## CaLaFePd2F14 (space group P-1, triclinic)
ML-DFT-r2SCAN results
transverse sound velocity: 2.17 km/s

## BiAlTeS2 (space group P2_1/m, monoclinic)
ML-r2SCAN+rVV10 results
transverse sound velocity: 1.68 km/s

## KRh2Sn (space group P6_3/mmc, hexagonal)
ML-DFT-r2SCAN results
transverse sound velocity: 1.91 km/s

## IrCa2 (space group C2/m, monoclinic)
ML-r2SCAN+rVV10 results
transverse sound velocity: 1.93 km/s

## Ba3Ag3Au2 (space group Cmcm)
ML-DFT-r2SCAN results
transverse sound velocity: 1.40 km/s

## Cu3LaTe3 (space group R-3, rhombohedral)
ML-DFT-r2SCAN results
transverse sound velocity: 1.69 km/s

## C11H9IN2O2 (space group P-1)
ML-r2SCAN+rVV10 results
transverse sound velocity: 1.64 km/s

## Cu5Si (space group Cmmm, orthorhombic)
ML-DFT-r2SCAN results
transverse sound velocity: 2.52 km/s

## Ba3PtGa3 (space group C2/m, monoclinic)
ML-DFT-r2SCAN results
transverse sound velocity: 1.33 km/s

## CrMn2Ru (space group P6/mmm, hexagonal)
ML-DFT-r2SCAN results
transverse sound velocity: 2.95 km/s

## Zr6FeAg2 (space group P-62m)
ML-DFT-r2SCAN results
transverse sound velocity: 1.94 km/s

## Ba9LaSc2Pt2Rh5 (space group P4/mmm, tetragonal)
ML-DFT-r2SCAN results
transverse sound velocity: 1.40 km/s

## TlCu2O2 (space group Imma, orthorhombic)
ML-DFT-r2SCAN results
transverse sound velocity: 1.23 km/s

## Y4Pt2Zn (space group R-3m, rhombohedral)
ML-DFT-r2SCAN results
transverse sound velocity: 1.85 km/s

## Bi6MgO4(AsO4)4 (space group P-1)
ML-DFT-r2SCAN results
transverse sound velocity: 2.20 km/s

## CoPt3Ga5 (space group R3m, rhombohedral)
ML-DFT-r2SCAN results
transverse sound velocity: 1.64 km/s

## La2Cu2Se5 (space group C2/c)
ML-r2SCAN+U results
transverse sound velocity: 1.96 km/s

## Sc6Ni6Ge7Pt (space group P21/m)
ML-DFT-r2SCAN results
transverse sound velocity: 3.18 km/s

## Li4RhH5 (space group I4/m, tetragonal)
ML-DFT-r2SCAN results
transverse sound velocity: 3.62 km/s

## La10Co3Pd2Pt5 (space group P4/mmm, tetragonal)
ML-DFT-r2SCAN results
transverse sound velocity: 1.56 km/s

## YZnGa4 (space group Pmma, orthorhombic)
ML-DFT-r2SCAN results
transverse sound velocity: 2.05 km/s

## Hf3In3As8Au8 (space group Pm, monoclinic)
ML-DFT-r2SCAN results
transverse sound velocity: 1.63 km/s

## Mn3Si2Ge (space group P6/mmm, hexagonal)
ML-DFT-r2SCAN results
transverse sound velocity: 3.96 km/s

## Mg3HfO5 (space group Pmma, orthorhombic)
ML-DFT-r2SCAN results
transverse sound velocity: 3.91 km/s